At the ML-r²SCAN level, amorphous Ge–Se–S (41 at.% Ge, 17 at.% Se and 42 at.% S) (remark: a learned potential made the glass) shows a static dielectric constant of 11.6.